Approximate values from a learned model (not calculations).

| Crystal | Symmetry | Case | Method | Remark | Result |
|---|---|---|---|---|---|
| Li2CaPuF8 | I-4 | - | ML-HSE06 hybrid DFT | - | predicted bandgap 4.02 eV |
| SrGeOsO₆ | No. 5 | - | ML-r2SCAN meta-GGA | - | predicted bandgap 0.53 eV |
| InAlAs (In content 81.25%)/AlSb, coherently strained to (001)-oriented AlAs₀.₁₂₅Sb₀.₈₇₅ | - | - | ML-HSE06+SOC | this method failed a lab check | electron barrier from In₀.₈₁₂₅Al₀.₁₈₇₅As into AlSb 1.17 eV |
| BeIn₂SiS₄ | No. 13 | - | ML-r2SCAN+rVV10 | - | conduction-band effective mass 0.51 mₑ |
| SrGa₂ (strontium digallide) | No. 191 | (101̄0) slab | ML-r2SCAN meta-GGA | - | WF 2.51 eV |
| NiNbO₃(CO₂) | No. 4 | - | ML-r2SCAN+rVV10 | - | predicted bandgap 0.56 eV |
| cubic CdTe(110) covered by rhombohedral PdCoO₂(011̄2) | - | - | ML-r2SCAN+rVV10 | this method failed a lab check | W_sep 0.73 J/m² |
| Ta(110)/LiGaO₂(100) interface | - | - | ML-r2SCAN+rVV10 | this method failed a lab check | W_sep 2.89 J/m² |
| WMo₃N₆ | No. 162 | tungsten–molybdenum anti-site defect pair, charge: 0 | ML-r2SCAN meta-GGA | - | E_f (close antisite pair) -0.04 eV |
| film of rock-salt NaI(110) on cubic Y₂O₃(110) | - | - | ML-r2SCAN+rVV10 with HSE06 band edges | - | hole barrier from NaI into Y₂O₃ 0.86 eV |
| fcc Rh(111)/cubic CoO(100) interface | - | - | ML-r2SCAN+rVV10 with HSE06 band edges | this method failed a lab check | φ_Bn 2.27 eV |
| Ca₆Mg₂CrRh₆ | No. 42 | - | ML-r2SCAN meta-GGA | - | G 28.5 GPa |
| Ag₂CaGeS₄ | No. 82 | Ca antisite on the Ge site | ML-HSE06 hybrid DFT | further charges may be stable | charge-state transition level (+1/0) referenced to the VBM 0.30 eV |
| monolayer GaSe on HfSiS | - | - | ML-r2SCAN+rVV10 with HSE06 band edges | this method failed a lab check | φ_Bn 1.40 eV |
| VCo3Sn2 | P4/mmm | - | ML-r2SCAN meta-GGA | - | G 70 GPa |
| film of zircon-type HfSiO₄(100) on loellingite FeAs₂(101) | - | - | ML-r2SCAN+rVV10 with HSE06 band edges | - | hole barrier from HfSiO₄ into FeAs₂ -3.81 eV |
| K₈MgTl₄Cd₃F₂₀ | No. 11 | - | ML-r2SCAN meta-GGA | - | conduction-band effective mass 1.01 mₑ |
| Zn₄CdSe₅ | No. 213 | - | ML-r2SCAN meta-GGA | - | G 25.9 GPa |
| (110) Si₄O₇Te surface | No. 8 | - | ML-r2SCAN meta-GGA | - | γ_surf 1.17 J/m² |
| melt-quenched amorphous Si–Ba–Mg–O (22.2 at.% Si, 13.2 at.% Ba, 3.5 at.% Mg and 61.1 at.% O) | - | - | ML-r2SCAN with HSE06's shift | a learned potential made the glass; this method failed a lab check | predicted band gap energy by the Tauc method 6.07 eV |
| Ta₂Nb₅V₂Sn₂Sb₅ | No. 139 | - | ML-r2SCAN meta-GGA | - | G 57 GPa |
| BaSn0.5Ti0.5O3/BaHf0.75Sn0.25O3 on SrHf0.5Ti0.5O3(001) | - | - | an ML model of a dielectric-dependent hybrid+SOC | this method failed a lab check | hole barrier from BaSn₀.₅Ti₀.₅O₃ into BaHf₀.₇₅Sn₀.₂₅O₃ 0.20 eV |
| (101̄0) GeSn surface | No. 194 | - | ML-RPBE | - | S adsorption energy (RPBE) -0.26 eV |
| melt-quenched amorphous W–Si–O (19.4 at.% W, 7.5 at.% Si and 73.1 at.% O) | - | - | ML-r2SCAN+rVV10 | a learned potential made the glass | density 4.65 g/cc |